# Neural-network predictions for known or invented materials (not calculations)

monoclinic Co2Al9(101) on top of β-Mn-type Mo3Al2C(110) by ML-r²SCAN+rVV10 -> work function of the film minus that of the substrate 0.02 eV
cubic LaPd3(111) on top of A15 Nb3Te(111) by ML-r²SCAN+rVV10 -> work function of the film minus that of the substrate 0.00 eV
cubic NbC(100) on top of cubic ZrIr3(100) by ML-r²SCAN+rVV10 -> work function of the film minus that of the substrate -1.39 eV
cubic TiRu(100) on top of hexagonal NbB2(0001), lattice match 2 by ML-r²SCAN+rVV10 -> work function of the film minus that of the substrate -1.22 eV
cubic LaTe(100) on top of cubic ScAl3(100) by ML-r²SCAN+rVV10 -> work function of the film minus that of the substrate -1.47 eV
Fm-3m Pt(111) on I4/m Nb5Se4(100), fit 4 by ML-r²SCAN+rVV10 -> work function of the film minus that of the substrate 1.81 eV
L21 Co2MnSn(111) on top of hexagonal Co(0001) by ML-r²SCAN+rVV10 -> work function of the film minus that of the substrate -0.97 eV
Pm-3m SrHg(110) on Fm-3m LaTe(100) by ML-r²SCAN+rVV10 -> work function of the film minus that of the substrate 0.15 eV
rhombohedral Y2C(0001) on top of tetragonal Zr5Te4(110) by ML-r²SCAN+rVV10 -> work function of the film minus that of the substrate 0.41 eV
tetragonal CuAl2(110) on top of α-Pt2Si(100) by ML-r²SCAN+rVV10 -> work function of the film minus that of the substrate -0.87 eV
orthorhombic CoB(110) on top of hexagonal SrAg5(10-10) by ML-r²SCAN+rVV10 -> work function of the film minus that of the substrate 1.59 eV
cubic LaPt2(100) on top of cubic LaNi2(100) by ML-r²SCAN+rVV10 -> work function of the film minus that of the substrate 0.55 eV
tetragonal Sn(100) on top of tetragonal Hf2Ge(211), lattice match 2 by ML-r²SCAN+rVV10 -> work function of the film minus that of the substrate -0.08 eV
cubic VH2(111) on top of hexagonal Nb3Te4(10-10) by ML-r²SCAN+rVV10 -> work function of the film minus that of the substrate 0.87 eV
tetragonal Ni3P(100) on top of tetragonal Ta2B(101) by ML-r²SCAN+rVV10 -> work function of the film minus that of the substrate 1.07 eV
C15 YRh2(111) on top of hexagonal ZrB2(0001) by ML-r²SCAN+rVV10 -> work function of the film minus that of the substrate -2.53 eV
fcc Ni(100) on top of orthorhombic Pd3Te2(010) by ML-r²SCAN+rVV10 -> work function of the film minus that of the substrate 0.18 eV
oP10-CrB4(101) on top of cubic ZrRu(110) by ML-r²SCAN+rVV10 -> work function of the film minus that of the substrate 1.10 eV
Pm-3n V3Sb(100) on I4/mmm MoSi2(101) by ML-r²SCAN+rVV10 -> work function of the film minus that of the substrate -1.54 eV
tetragonal NbAs(103) on top of tetragonal InBi(102) by ML-r²SCAN+rVV10 -> work function of the film minus that of the substrate 0.74 eV
cubic YSe(100) on top of hexagonal Ru(0001), lattice match 3 by ML-r²SCAN+rVV10 -> work function of the film minus that of the substrate -2.47 eV
bct Pa(110) on top of monoclinic MoO2(10-1) by ML-r²SCAN+rVV10 -> work function of the film minus that of the substrate -1.28 eV
hexagonal LiPd(0001) on top of bcc V(100) by ML-r²SCAN+rVV10 -> work function of the film minus that of the substrate 1.31 eV
hexagonal C(0001) on top of cubic CoSi2(111) by ML-r²SCAN+rVV10 -> work function of the film minus that of the substrate -0.84 eV